Output of a DFT surrogate for possibly hypothetical materials

ML-r²SCAN+U shifted to the HSE06 gap predicts that ordered MnZn1.8Cd1.2F8 [P-1] has an onset of direct absorption at 1 per μm of 5.0 eV.